Rough figures, taken from calculations and perturbed at random.

The table lists the approximate DFT (r2SCAN) ΔE_seg (bulk Si → interface) for O_i at the Si0.5Ge0.5/Si(110) heterointerface (0.6×10¹⁴ per cm²) (remark: the alloy is an ordered stand-in) as about -0.14 eV.
The value we adopt for the approximate DFT (r2SCAN) E_seg (relative to bulk GaN) of the In0.25Ga0.75N/GaN(0001) heterostructure with an interfacial N atom replaced by As (2.85×10¹⁴ per cm²) is about -0.38 eV.
Our approximate hybrid DFT (HSE06) estimate of the ΔE_seg (bulk Ge → interface) for Br as an interstitial at the interface of Ge on Si(110) (1.59×10¹⁴ per cm²) (remark: another sort of site lies lower) is about 0.0 eV.
The predicted E_seg (relative to bulk InP) for Sc substituting for Al or In at the In0.5Al0.5As/InP(001) interface (0.72×10¹⁴ per cm²), using approximate DFT (r2SCAN), is 0.0 eV.
Q: What is the approximate DFT (r2SCAN) E_seg (relative to bulk In0.25Ga0.75As) for the In0.25Ga0.75As/GaAs(001) heterostructure with an interfacial As atom replaced by Sb (1.56×10¹⁴ per cm²)? A: 0.0 eV.
Evaluating the ΔE_seg (bulk Ge → interface) for zinc occupying Ge or Si lattice sites at the interface of germanium on (111)-oriented silicon (1.95×10¹⁴ per cm²) with approximate hybrid DFT (HSE06) gives 0.07 eV.
The approximate DFT (r2SCAN) ΔE_seg (bulk Ge → interface) for the Ge/Si0.25Ge0.75(001) heterojunction with an interfacial Ge or Si atom replaced by In (0.79×10¹⁴ per cm²) (remark: the alloy is an ordered stand-in) is about 0.0 eV.
The approximate DFT (r2SCAN) prediction for the E_seg (relative to bulk GaAs) of Ge substituting for Al or Ga at the Al0.5Ga0.5As/GaAs(001) interface (0.78×10¹⁴ per cm²) is about 0.0 eV.
Method: approximate DFT (r2SCAN); property: ΔE_seg (bulk Ge → interface); structure: Li_i at the GaAs/Ge(110) heterointerface (1.46×10¹⁴ per cm²); value: about 0.0 eV.
Note that the approximate hybrid DFT (HSE06) ΔE_seg (bulk Si → interface) for Sn in place of Ge or Si at the interface of Si0.5Ge0.5 on Si(001) (1.69×10¹⁴ per cm²) (remark: the alloy is an ordered stand-in) is -0.05 eV.
Our approximate DFT (r2SCAN) estimate of the E_seg (relative to bulk Si0.75Ge0.25) for Al in place of Ge or Si at the interface of Si0.75Ge0.25 on Si(001) (1.69×10¹⁴ per cm²) (remark: the alloy is an ordered stand-in) is about 0.07 eV.
For Se in place of Ge or Si at the interface of Si0.5Ge0.5 on Si(110) (1.19×10¹⁴ per cm²) (remark: the alloy is an ordered stand-in), the ΔE_seg (bulk Si → interface) at the approximate DFT (r2SCAN) level of theory is -0.06 eV.
When nitrogen occupying germanium or silicon sites at the interface of silicon grown on (001)-oriented Si0.75Ge0.25 (1.66×10¹⁴ per cm²) (remark: another sort of site lies lower; the alloy is an ordered stand-in; a nearly equal site gives another shift) is treated with approximate DFT (r2SCAN), the E_seg (relative to bulk Si0.75Ge0.25) is -0.02 eV.
The value we adopt for the approximate DFT (r2SCAN) ΔE_seg (bulk Si → interface) of tellurium occupying germanium or silicon sites at the interface of silicon grown on (001)-oriented Si0.75Ge0.25 (0.83×10¹⁴ per cm²) (remark: the alloy is an ordered stand-in) is -0.07 eV.
